Estimated by a model fitted to DFT

formula & space group & case & method & result \\
\hline
ceria (CeO2) & - & 1NN complex of substitutional Lu on the Ce site with the La-on-Ce substitution & ML-estimated HSE06 & binding energy of the complex formed via La_Ce(-1) + Lu_Ce(-1) → La_Ce–Lu_Ce(-2) 0.1 eV \\
β-Si3N4 & - & Be at a Si site paired with a H atom at an interstitial site & ML-estimated HSE06 & binding energy (Fermi level at mid-gap) 2.48 eV \\
hafnon, HfSiO4 & - & B on Hf's site next to In on Hf's site & estimated HSE06 & energy lowering upon pairing, B_Hf(+1) + In_Hf(-1) → B_Hf–In_Hf(0) 0.87 eV \\
wurtzite AlN & P63mc & substitutional B on the Al sublattice next to Sn in place of one Al atom & estimated HSE06 & E_B (neutral) 0.48 eV \\
GaN & - & As substituting for Ga paired with a vanadium interstitial & ML-hybrid DFT (HSE06) & binding energy (positive if they attract) (As_Ga(0) + vanadium_i(+1) → As_Ga–vanadium_i(+1)) 1.3 eV \\
4H-SiC & P63mc & complex of S at a site normally held by C and As occupying one Si site at nearest-neighbour separation & ML-estimated HSE06 & binding energy associated with As_Si(+1) + S_C(+2) → As_Si–S_C(+3) -1.49 eV \\
anatase TiO2 & - & Nb at a site normally held by Ti in the first coordination shell of Na on the Ti sublattice & ML-estimated HSE06 & energy gain upon Na_Ti(0) + Nb_Ti(+1) → Na_Ti–Nb_Ti(+1) 0.11 eV \\
rhombohedral lanthanum aluminate & - & hafnium at the aluminum position neighboring the vanadium interstitial & surrogate HSE06 & binding energy E$_b$ (Hf$_\text{Al}^{1+}$ + vanadium$_\text{i}^{4+}$ → (Hf$_\text{Al}$-vanadium$_\text{i}$)$^{5+}$, energy released on pairing) -0.52 eV \\
monoclinic HfO2 & - & first-neighbour pair formed by interstitial Ni and one Sc atom in place of a host Hf atom & ML-HSE06 & energy lowering upon pairing, Sc_Hf(-1) + Ni_i(0) → Sc_Hf–Ni_i(-1) 0.32 eV \\
rutile SnO2 & P42/mnm & Fe on Sn's site next to interstitial vanadium (V, which isn't a vacancy) & ML-estimated HSE06 hybrid DFT & E_bind (Fe_Sn[0] + vanadium_i[1+] ⇌ (Fe_Sn–vanadium_i)[1+], positive = bound) 0.71 eV \\
α-Al2O3 & - & Sn_Al-Na_i complex & surrogate HSE06 & complex binding energy for total charge -2 1.19 eV \\
rutile GeO2 & P42/mnm & As on Ge's site next to interstitial Co & ML-HSE06 & energy lowering upon pairing, As_Ge(+1) + Co_i(+1) → As_Ge–Co_i(+2) -0.28 eV \\
diamond cubic Si & - & Li interstitial and S on the Si sublattice side by side & estimated HSE06 & binding energy when E_F lies at mid-gap 0.35 eV \\
beta-Ga2O3 & C2/m & antimony substituting for gallium beside a Cd_Ga substitution & ML-predicted HSE06 & binding energy when E_F lies at the conduction band's bottom 0.13 eV \\
α-quartz SiO2 & - & Sn on Si's site next to Sn on Si's site & surrogate HSE06 & pair binding energy (Sn_Si(-1) + Sn_Si(-1) → Sn_Si–Sn_Si(-2)) -0.32 eV \\
HfZrO4 & Pc & C in place of one O atom paired with Lu replacing a Hf atom, an ordered alloy & ML-predicted HSE06 & binding energy for E_F pinned at the conduction band's bottom -0.74 eV \\
zinc-blende GaAs & - & Se_As-Sn_Ga pair & ML-predicted HSE06 & binding energy with pair and constituents neutral 0.16 eV \\
zinc-blende AlAs & - & Cd at a site normally held by Al directly beside one P atom in place of a host As atom & ML-predicted HSE06 & energy gain upon Cd_Al(-1) + P_As(0) → Cd_Al–P_As(-1) 0.17 eV \\
bixbyite In2O3 & Ia-3 & F on O's site next to Na on In's site & ML-predicted HSE06 & binding energy (attraction positive) for F_O(+1) + Na_In(-2) → F_O–Na_In(-1) 1.35 eV \\
alpha-SnO & P4/nmm & complex of an Al_Sn substitution and Y replacing a Sn atom & estimated HSE06 & binding energy with pair and constituents neutral 0.64 eV \\
Si2N2O & Cmc21 & Al_Si-Ba_Si pair & ML-HSE06 & binding energy (positive if they attract) (Al_Si(+1) + Ba_Si(+1) → Al_Si–Ba_Si(+2)) 1 eV \\
zinc-blende SiGe & - & Co_i-Co_i complex, an ordered alloy & ML-estimated HSE06 & complex binding energy with E_F at the valence band's top -0.13 eV \\
bixbyite Sc2O3 & - & one Cl atom in an interstitial position and F substituting for O on neighbouring sites & estimated HSE06 & binding energy of the pair in charge state +3 -0.31 eV \\
zinc-blende CdTe & F-43m & F on Te's site next to Fe on Cd's site & ML-predicted HSE06 & energy gain upon F_Te(+1) + Fe_Cd(0) → F_Te–Fe_Cd(+1) 0.27 eV \\
tetragonal SrTiO3 & I4/mcm & In substituting for Ti in the first coordination shell of the Nb_Sr substitutional defect & surrogate HSE06 & binding energy with pair and constituents neutral 3.17 eV \\
InGaZnO4 & P2/m & nearest-neighbour pair of one W atom in place of a host In atom and the Ag_Zn substitutional defect, an ordered alloy & estimated HSE06 & complex binding energy with E_F at mid-gap 1.04 eV \\
Ge-I & - & first-neighbour pair formed by Cl at a site normally held by Ge and the Co interstitial & estimated HSE06 & binding energy (positive if they attract) (Cl_Ge(0) + Co_i(+1) → Cl_Ge–Co_i(+1)) 0.82 eV \\
wurtzite ZnO & - & Sn_Zn-Cr_i pair & ML-HSE06 & binding energy of the pair in charge state +1 0.45 eV \\
bulk 2H-WS2 & - & complex of the F interstitial and the Be-on-W substitution at nearest-neighbour separation & estimated HSE06 & binding energy of the complex formed via Be_W(0) + F_i(-1) → Be_W–F_i(-1) 0.7 eV \\
periclase (MgO) & - & Ga atom occupying a Mg site next to P replacing an O atom & estimated HSE06 & binding energy of the +2 complex 0.04 eV \\
h-BN & P63/mmc & 1NN complex of the B_N substitutional defect with substitutional Ca on the B site & surrogate HSE06 & binding energy in the neutral charge state 2.38 eV \\
monoclinic ZrO2 & - & one Ta atom in place of a host Zr atom with Ta substituting for Zr as its nearest neighbour & ML-predicted HSE06 & binding energy of the -1 complex 0.18 eV \\